Provenance: each value below was estimated by a machine-learned model emulating the named method, and none was calculated or measured. Some random noise has been added.

The ML-predicted HSE functional places the complex binding energy (neutral defects, positive = bound) for an Ag–Fe defect pair (Ag_Si–Fe_i) in diamond cubic Si at 1.68 eV.
The short answer is that the ML-predicted HSE association energy (neutral defects, isolated defects minus complex) for the Br_Ge-Cl_Ge associate in α-germanium is about 2.23 eV.
Note on a gallium substitutional on germanium complexed with a zirconium substitutional on germanium in zinc blende Si$_{0.5}$Ge$_{0.5}$ (ordered alloy): E$_{bind}$ (positive means attraction) for neutral pair from neutral constituents with ML-predicted HSE is 0.0 eV.
Turning to a vacancy whose nearest neighbours include two B and one Al in elemental silicon-I (remark: all defects neutral), the ML-predicted HSE total cluster binding energy amounts to about 2.6 eV.
Our ML-predicted HSE estimate of the Eb (neutral defects, isolated defects minus complex) for Sb_Ge-Zr_i in zinc blende Si0.5Ge0.5 (F-43m, ordered alloy phase) is 0.3 eV.
In the ML-predicted HSE description of the (In_Si + Bᵢ) complex in zinc blende SiGe (chemically ordered alloy), the binding energy (> 0 is attractive) for neutral pair from neutral constituents is 1.44 eV.
